Estimated by a model fitted to DFT

[estimated r2SCAN+rVV10] Pm-3m LaPb3(111) on Pmn21 WTe2(001): W_sep = 0.6 J/m^2
[estimated r2SCAN+rVV10] P-6m2 NbN(10-12) on Fm-3m TbTe(100): W_sep = 2.5 J/m^2
[estimated r2SCAN+rVV10] Pm-3m HoHg(111) with an Im-3m Fe(111) overlayer: W_sep = 3.1 J/m^2
[estimated r2SCAN+rVV10] rhombohedral MoB2-structured MoB2(10−14) covered by Ga(010) (remark: this method has passed no lab check, and failed one on pairs that react): W_sep = 2.6 J/m^2
[estimated r2SCAN+rVV10] I4/mcm Ta2Si(101) on P6/mmm AlB2(10-11): W_sep = 3.6 J/m^2
[estimated r2SCAN+rVV10] P3_121 Te(10-10) with a Fm-3m NdSe(100) overlayer (remark: this method failed a lab check: work of separation): W_sep = 1.1 J/m^2
[estimated r2SCAN+rVV10] GeO2(0001) (quartz type) covered by CuAu(101) (remark: this method failed a lab check: a work of adhesion's change between two substrates): W_sep = 0.5 J/m^2
[estimated r2SCAN+rVV10] Cmc2_1 Rb2S3(010) with a Fd-3m C(100) overlayer: W_sep = 2.8 J/m^2
[estimated r2SCAN+rVV10] P4/mmm TiAl(101) with a Fd-3m Bi2Ir2O7(111) overlayer: W_sep = 4.2 J/m^2
[estimated r2SCAN+rVV10] orthorhombic perovskite-structured CaZrO3(001) covered by Ce(111) (remark: this method failed a lab check: a work of adhesion's change between two substrates): W_sep = 1.6 J/m^2
[estimated r2SCAN+rVV10] Fm-3m ThN(100) with a Pmn2_1 TaIrTe4(001) overlayer: W_sep = 1.2 J/m^2
[estimated r2SCAN+rVV10] I4/mmm Ba2ZrO4(001) with a P-3m1 Zr5Te6(10-11) overlayer (remark: this method failed a lab check: work of separation): W_sep = 0.5 J/m^2